Machine-learning estimates for real and hypothetical materials (not simulated directly)

We ran ML-r2SCAN on Mg2ZrIr3 (P-3m1) and found that its elastic constant C33 is 301 GPa.
We ran ML-r2SCAN on Rh4Cu2B3 (Amm2) and found that its elastic constant C33 is 362 GPa.
We ran ML-r2SCAN+U on ZnCo2O4 (C2/c) and found that its elastic constant C33 is 326 GPa.
We ran ML-r2SCAN on Tb4HfIr (I4/m) and found that its elastic constant C33 is 96 GPa.
We ran ML-r2SCAN on C7H14O6 (C222_1) and found that its elastic constant C33 is 31 GPa.
When La2Cu2Ge (P2/m) is calculated with ML-r2SCAN, the elastic constant C33 is 90 GPa.
We ran ML-r2SCAN on YMoO4Br (P-1) and found that its elastic constant C33 is 108 GPa.
We ran ML-r2SCAN on Rb5Ge3O (P63/mcm) and found that its elastic constant C33 is 32 GPa.
When La5Sn2O12 (P-1) is calculated with ML-r2SCAN, the elastic constant C33 is 196 GPa.
We ran ML-r2SCAN on Co6MgPd4 (P-6m2) and found that its elastic constant C33 is 255 GPa.
When VW2B6 (P6/mmm) is calculated with ML-r2SCAN, the elastic constant C33 is 501 GPa.
When BaNi2SnBiPb7 (Cc) is calculated with ML-r2SCAN, the elastic constant C33 is 67 GPa.
We ran ML-r2SCAN on Hf2Ir3Ni3 (Pmmm) and found that its elastic constant C33 is 355 GPa.
When LiFe6GaC2 (Cmcm) is calculated with ML-r2SCAN, the elastic constant C33 is 264 GPa.
When La3TlSiS7 (P6_3) is calculated with ML-r2SCAN+rVV10, the elastic constant C33 is 91 GPa.
We ran ML-r2SCAN+rVV10 on BaAgInTe3 (P2_1/m) and found that its elastic constant C33 is 57 GPa.
We ran ML-r2SCAN on TaAlRhPt (I-4m2) and found that its elastic constant C33 is 358 GPa.
We ran ML-r2SCAN+rVV10 on C12H16TiN2O8 (Imm2) and found that its elastic constant C33 is 33 GPa.
We ran ML-r2SCAN on Nb14WMn (P4/mmm) and found that its elastic constant C33 is 253 GPa.
When C14H14Cu2I2Sb4 (P-1) is calculated with ML-r2SCAN+rVV10, the elastic constant C33 is 26 GPa.
We ran ML-r2SCAN on Sr4CaPt5 (P4/mmm) and found that its elastic constant C33 is 104 GPa.
When Ta2CoGa (P2_1/m) is calculated with ML-r2SCAN, the elastic constant C33 is 295 GPa.
When Mg4PdGa3 (Pmm2) is calculated with ML-r2SCAN, the elastic constant C33 is 97 GPa.
We ran ML-r2SCAN and HSE06 on CdAl4Sb4S (Cm) and found that its elastic constant C33 is 98 GPa.
When Ba3Hf2Sc9Al12Ni4Pd6 (Pmmn) is calculated with ML-r2SCAN, the elastic constant C33 is 102 GPa.
We ran ML-r2SCAN on CaSnO3 (R-3) and found that its elastic constant C33 is 168 GPa.
When Ti4V15Fe5Si4 (Pc) is calculated with ML-r2SCAN, the elastic constant C33 is 296 GPa.
When Sc2Co3Te (R-3m) is calculated with ML-r2SCAN, the elastic constant C33 is 189 GPa.
We ran ML-r2SCAN on SrNiHfS3 (P2_1/m) and found that its elastic constant C33 is 120 GPa.
We ran ML-r2SCAN+U on FeAs(P2O7)2 (P1) and found that its elastic constant C33 is 101 GPa.
When Sc2BiTe4 (C2/m) is calculated with ML-r2SCAN+rVV10, the elastic constant C33 is 63 GPa.
When Zr5TiC6 (C2/m) is calculated with ML-r2SCAN, the elastic constant C33 is 459 GPa.